Machine-learning estimates, not calculations

Formula, Functional, Interfacial work of separation [J/m2]
Sn(101) (I41/amd) grown on C(0001) (P63/mmc), ML-estimated r2SCAN+rVV10, 0.33